As2HgO7Sr (space group P-1) | ML-r2SCAN | static dielectric constant κ: 11.9